Machine-learning estimates, not calculations

compound & functional & remark & work of separation [J/m²] \\
\hline
Na$_{2}$PtO$_{2}$(001) with a MgTa$_{2}$O$_{6}$(100) overlayer & ML-estimated r2SCAN+rVV10 & - & 1.4 \\
Li(110) with a NiMnSb(100) overlayer & ML-estimated r2SCAN+rVV10 & - & 2.1 \\
BaF$_{2}$(111) with a SrSe(100) overlayer & ML-estimated r2SCAN+rVV10 & - & 0.4 \\
ZrTe$_{3}$(10$\bar{1}$) with a Zr$_{5}$Ge$_{3}$(10$\bar{1}$0) overlayer & ML-estimated r2SCAN+rVV10 & - & 2.5 \\
Fd-3m LaRh2(110) on P63/mcm Y5Ge3(10-10) & ML-estimated r2SCAN+rVV10 & - & 3.1 \\
Na$_{2}$Se(111) with a Cu$_{2}$SnTe$_{3}$(101) overlayer & ML-estimated r2SCAN+rVV10 & this method failed a lab check: work of separation & 0.3 \\
AlInAs$_{2}$(100) [zincblende (110)] with a cubic TaN(100) overlayer & ML-estimated r2SCAN+rVV10 & this method failed a lab check: work of separation & 1.2 \\
CaIr$_{2}$P$_{2}$(10$\bar{1}$0) with a CaAgAs(10$\bar{1}$0) overlayer & ML-estimated r2SCAN+rVV10 & - & 1.9 \\
hexagonal La(0001) with an InTe(111) overlayer & ML-estimated r2SCAN+rVV10 & - & 1.9 \\
Pnma Cr3C(010) on P-62m TaN(10-10) & ML-estimated r2SCAN+rVV10 & - & 5.2 \\
NbP(101) with a NbC(100) overlayer & ML-estimated r2SCAN+rVV10 & - & 2.2 \\
P63/mmc Ru(0001) on I4/mmm NbGa3(001) & ML-estimated r2SCAN+rVV10 & - & 4.3 \\